ML estimates:

Formula & Symmetry & System & Functional & Remark & Result \\
\hline
MgIn$_{6}$Ga & P2$_{1}$/m & - & ML-r²SCAN & - & enthalpy of formation 0.01 eV atom⁻¹ \\
Ir$_{4}$Ga$_{3}$Cu & P4/mmm & (104) surface plane & ML-r²SCAN & - & work function Φ 5.09 eV \\
C$_{12}$H$_{8}$Cl$_{2}$N$_{2}$O$_{2}$Os & Pc & - & ML-r²SCAN+rVV10 & - & electron effective mass m* 6.0 mₑ \\
Sb$_{2}$AsS$_{2}$(20$\bar{1}$) (C2/m)/neodymium oxybromide (001) (P4/nmm) heterointerface & - & - & ML-r²SCAN+rVV10 with HSE06 band edges & 4f levels left out & VBO (Sb$_{2}$AsS$_{2}$ relative to NdOBr) 3.34 eV \\